Estimates, from a fitted model

Columns: ML-estimated mean atomic volume [Å³]; ML-estimated bulk modulus [GPa]
Ir6Cl2O11 is 12.39 192
ErCoC is 14.44 160
ordered Rb3.5Li2.5O is 42.9 6.5
Be0.92Co0.08 is 8.16 129
NaIr4O8 is 11.24 205
CaCoVHO5 is 11.23 85
Sr2NiBrO2 is 18.87 61
Al10Ru2Yb is 16.32 116
Rb3InGa8As6P4 is 24.7 41.2
ErMn2SiGe is 16.38 109
Mn3H8C6Na2O10 is 10.74 36.1
Cu2Zn2SF6 is 12.45 77
Zn2ClO3 is 15.27 50
Te3P2 is 27.5 27.5
Nd2Co3Si3O12 is 11.79 119
SrV4W16O56 is 14.07 82
ErH6C3O9 is 10.27 29.4
Li2Rb2ZrSiF12 is 14.07 29.6
AsPCl2 is 27.1 10.6
PSeF3 is 19.49 9.2
Ti2P2O is 15.84 84
RbPF4O is 16.13 17.1
CsBa4Zr3F21 is 15.82 38.4
CsTaB2S6 is 23.2 22.1